- Y4Ga2Te7Se2O2 in No. 12: ML-r²SCAN + SOC spin-splitting parameter α of the valence band 0.000 eV Å
- YHClF in No. 166: ML-r²SCAN + SOC spin-splitting parameter α of the valence band 0.000 eV Å
- Mg2PoBr2 in No. 164: ML-r²SCAN + SOC spin-splitting parameter α of the valence band 0.000 eV Å
- MgPo(YO3)2 in No. 148: ML-r²SCAN + SOC spin-splitting parameter α of the valence band 0.000 eV Å
- C6H5Cl2O in No. 14: ML-r²SCAN + SOC spin-splitting parameter α of the valence band 0.000 eV Å
- BaSr2Ti6Ag6O18 in No. 4: ML-r²SCAN + SOC spin-splitting parameter α of the valence band 0.100 eV Å
- Sn3Bi4PbO12F4 in No. 2: ML-r²SCAN + SOC spin-splitting parameter α of the valence band 0.000 eV Å
- Li2AcReN4 in No. 31: ML-r²SCAN + SOC spin-splitting parameter α of the valence band 0.094 eV Å
- Sc6RhCl11 in No. 12: ML-r²SCAN + SOC spin-splitting parameter α of the valence band 0.000 eV Å
- LiMg3(HSbO4)2(SbO4) in No. 15: ML-r²SCAN + SOC spin-splitting parameter α of the valence band 0.000 eV Å
- K3CuTeS9 in No. 64: ML-r²SCAN + SOC spin-splitting parameter α of the valence band 0.000 eV Å
- Na2U3V2O15 in I41/amd: ML-r²SCAN + SOC spin-splitting parameter α of the valence band 0.000 eV Å
- BSe2 in P21/c: ML-r²SCAN + SOC spin-splitting parameter α of the valence band 0.000 eV Å
- Li2ZnCl4 (lithium tetrachlorozincate) in No. 227: ML-r²SCAN + SOC spin-splitting parameter α of the valence band 0.000 eV Å
- Li5InO5 in C2/m: ML-r²SCAN + SOC spin-splitting parameter α of the valence band 0.000 eV Å
- CaSnGeSe4 in No. 11: ML-r²SCAN + SOC spin-splitting parameter α of the valence band 0.000 eV Å
- Y2TeSeS in No. 12: ML-r²SCAN + SOC spin-splitting parameter α of the valence band 0.000 eV Å
- KBi(SCO)4 in No. 18: ML-r²SCAN + SOC spin-splitting parameter α of the valence band 0.083 eV Å
- LiAg2PSe4 in No. 121: ML-r²SCAN + SOC spin-splitting parameter α of the valence band 0.154 eV Å
- SeO3 (selenium trioxide) in No. 2: ML-r²SCAN + SOC spin-splitting parameter α of the valence band 0.000 eV Å
- TiTcO4 in F-43m: ML-r²SCAN + SOC spin-splitting parameter α of the valence band 0.035 eV Å
- Ti3O5(OH)2 (hydrogen trititanate) in No. 156: ML-r²SCAN + SOC spin-splitting parameter α of the valence band 0.040 eV Å
- Ba3TlRh2F17 in No. 2: ML-r²SCAN + SOC spin-splitting parameter α of the valence band 0.000 eV Å
- BaPt(PO4)2 in No. 147: ML-r²SCAN + SOC spin-splitting parameter α of the valence band 0.000 eV Å
- SnAlSbO6 in No. 163: ML-r²SCAN + SOC spin-splitting parameter α of the valence band 0.000 eV Å
- Hg2Mo2O7 in No. 13: ML-r²SCAN + SOC spin-splitting parameter α of the valence band 0.000 eV Å
- Sr2Sc3Sb3O14 in C2/m: ML-r²SCAN + SOC spin-splitting parameter α of the valence band 0.000 eV Å
- Rb2AgSb in No. 63: ML-r²SCAN + SOC spin-splitting parameter α of the valence band 0.000 eV Å
- Sr3Al2Bi4 in C2/c: ML-r²SCAN + SOC spin-splitting parameter α of the valence band 0.000 eV Å
- SrLiScTaFeS7 in No. 2: ML-r²SCAN + SOC spin-splitting parameter α of the valence band 0.000 eV Å
- BaLa6Sn6S16 in No. 63: ML-r²SCAN + SOC spin-splitting parameter α of the valence band 0.000 eV Å
- Rb5Zr3Cd4Se6Cl13 in No. 2: ML-r²SCAN + SOC spin-splitting parameter α of the valence band 0.000 eV Å